Estimated by a model fitted to DFT

* monoclinic HfO2, Ag at a Hf site next to a missing O atom: ML-predicted HSE06 binding energy (positive if they attract) (between neutral defects) 7.17 eV